Crystal	Symmetry	System	Theory	Remark	Result
amorphous Ti0.69Si0.19Ca0.12O1.88	-	-	ML-r²SCAN with HSE06's shift	a learned potential made the glass; this method failed a lab check	predicted Tauc gap 4.22 eV
ordered CdGe0.5Si0.5As2	I-4, #82	H in an interstitial position (H(i)), at the allowed chemical potentials that minimize its formation energy	ML-r²SCAN+rVV10 with HSE06 band edges	further charges may be stable	defect formation energy with E_F halfway between the VBM and CBM 1.50 eV